Estimates, from a fitted model

Keep in mind that the ML-estimated optical dielectric constant of Sn₂TiS₄ is 9. Fe₁₂Mg₂Sr₂O₂₂ sample notes — ML-estimated high-frequency dielectric constant should be 4.8.